Compound; Space group; Case; Functional; Remark; Result
Sr2GaH7; C2/c; -; ML-DFT (r2SCAN); -; average lattice thermal conductivity κL at room temperature without isotope scattering (Boltzmann transport equation, r2SCAN) 2.49 W/m-K
Zn3SrO6; Cc, No. 9; -; ML-r2SCAN+U; -; K0 83 GPa
YScS3; P63/mmc; neutral Y vacancy, Y-rich; ML-DFT (r2SCAN); -; energy of formation 8.49 eV
Cs3Fr9I4O4; Cm, No. 8; -; ML-DFT (r2SCAN); -; estimated bandgap energy 1.58 eV
Hf8Mg15AgO32; Cm, No. 8; -; ML-DFT (r2SCAN); -; shear modulus of elasticity 63 GPa
PdLiSc2C; P4/mmm, No. 123; -; ML-DFT (r2SCAN); -; K0 104 GPa
Ga2Pt3; Cmcm, No. 63; point defect v_{Ga} (q = 0), Ga-rich; ML-DFT (r2SCAN); -; energy of formation 1.88 eV
crystalline Pt3W deposited on SiO2; -; -; ML-DFT (r2SCAN); a learned potential made the glass; unrelaxed Wad 0.91 J/m²